Neural-network predictions for materials that may not exist (not simulated directly).

Calculations on a-Hf34Ge35Se31 (at.%) with ML-r2SCAN+rVV10 (remark: a learned potential made the glass) yield a formation energy per atom of -0.7 eV atom⁻¹.

With ML-DFT-r2SCAN, we obtain for orthorhombic BeGeN2 [Pmc21] an ion-clamped dielectric constant (r²SCAN) of 4.8.

Calculations on VMnNiPt [Fm-3m] with ML-DFT-r2SCAN yield a ρ(300 K) of 17 μΩ cm.

With ML-DFT-r2SCAN, we obtain for orthorhombic Cu3Mn3Ni4 [Amm2] a formation energy from the elements of -0.1 eV atom⁻¹.

Calculations on ZrPtGe(001) covered by MgH2(100) with ML-r2SCAN+rVV10 (remark: this method failed a lab check) yield a work of separation of 1.9 J/m².

Calculations on a neutral Zn vacancy in Mg3Zn4 [P63/m] (Zn-rich) with ML-DFT-r2SCAN yield a defect formation enthalpy ΔHf of 0.4 eV.

Calculations on the interchange of one Ge atom and one La atom in trigonal Ge3La6S14 [P3] (charge: 0) with ML-DFT-r2SCAN yield an antisite pair formation energy (nearby sites) of 1.6 eV.

Calculations on rhombohedral Rb3SbSeZn(01-18) [R3m] (from the bulk band edges) with ML-r2SCAN+rVV10 yield an ionization potential (IP) of 2.9 eV.

With ML-DFT-PBEsol, we obtain for orthorhombic HfIr3Pr3 [Cmcm] a bulk elastic modulus of 110 GPa.

With ML-r2SCAN with hybrid band edges, we obtain for a-La0.6Hf0.4O1.46N0.16/Si (remark: a learned potential made the glass; this method failed a lab check) an electron barrier height of 1.6 eV.

Calculations on an In0.75Al0.25P/In0.0625Al0.5625Ga0.375As0.5Sb0.5 heterostructure on a (001) InP substrate with ML-HSE06 + SOC (remark: this method failed a lab check) yield a valence band step from In0.0625Al0.5625Ga0.375As0.5Sb0.5 to In0.75Al0.25P of -0.7 eV.

Calculations on tetragonal CeHfNbO6 [P42nm] with ML-r2SCAN+U yield an electron effective mass of 2.6 m₀.

Calculations on cubic Be2N3Ta [P-43m] with ML-DFT-r2SCAN yield an effective hole mass of 1.0 m₀.

With ML-r2SCAN with HSE06's shift, we obtain for a-Ge23Te13Se64 (at.%) (remark: a learned potential made the glass; this method failed a lab check) a predicted Tauc gap of 1.5 eV.

With ML-r2SCAN+U, we obtain for cubic ErMn7O12 [Im-3] an intraband plasma frequency of 2.6 eV.

Calculations on P-43m Cu3TaSe4(110) on F-43m AlAs(110) with ML-r2SCAN+rVV10 (remark: this method failed a lab check) yield a work of separation of 0.8 J/m².

With ML-DFT-r2SCAN, we obtain for monoclinic As4HfNi2Pd2Zr2 [Pm] a bulk elastic modulus of 141 GPa.

Calculations on the Mg(10-10)/antimonene monolayer junction with ML-r2SCAN+rVV10 with HSE06 band edges (remark: this method failed a lab check) yield a Schottky barrier to the conduction band of 0.7 eV.

Calculations on the (100) surface of LaPtSn3 [P21/m] with an ML model of the study of adsorption in HSE06 (starting from r2SCAN+rVV10's structures) yield an adsorption energy E_ads of O at the HSE06 level of -0.8 eV.

Calculations on Zr migration by the vacancy mechanism in Zr3Ni3Sb4 [I-43d] (charge: 2, path: the easiest) with ML-r2SCAN+rVV10 on a learned potential's paths yield a migration energy of 2.5 eV.

Calculations on the TiS2/ZrS2 monolayer junction with ML-r2SCAN+rVV10 yield an unrelaxed work of separation W_sep of 0.2 J/m².

With ML-DFT-r2SCAN, we obtain for triclinic C7H7IN2O3 [P-1] a static k value of 4.9.

With ML-r2SCAN with hybrid band edges, we obtain for a-B0.6Si0.4O1.7/Ge (remark: a learned potential made the glass; this method failed a lab check) an electron barrier height of 4.8 eV.

With ML-DFT-r2SCAN, we obtain for Na4CdOF4 [I4/mmm] an electron effective mass of 0.5 m₀.

Calculations on the (11-1) surface of NaCdBSe3 [Cc] with ML-DFT-r2SCAN yield an ionization potential (IP) of 5.5 eV.

With ML-DFT-r2SCAN, we obtain for a-HfSiO4 with a Ca3Mo overlayer (remark: a learned potential made the glass) an unrelaxed work of separation of 2.8 J/m².

With ML-DFT-r2SCAN, we obtain for a-Al2O3 with a crystalline BaSr overlayer (remark: a learned potential made the glass; this method failed a lab check) a metal gate effective work function of 3.2 eV.

With ML-r2SCAN+rVV10, we obtain for VB(111) covered by Pt(111) (remark: this method failed a lab check) a work of separation of 4.8 J/m².

With ML-DFT-r2SCAN, we obtain for Sr2NiPdIn4 [Amm2] an elastic shear modulus of 28 GPa.

With ML-r2SCAN+rVV10 with HSE06 band edges, we obtain for Si on P's site in In4As3P [P-43m] (in the growth that favours it most) (remark: further charges may be stable) a ΔHf (EF = E_VBM + Eg/2) of 0.9 eV.

Calculations on monoclinic CaCsCuI4 [P21/m] with ML-r2SCAN+rVV10 yield an electron effective mass of 0.6 m₀.

Calculations on AuIn2 in contact with ZnS(001) with ML-r2SCAN with HSE06 band edges (remark: this method failed a lab check) yield a Schottky barrier to the conduction band of 1.5 eV.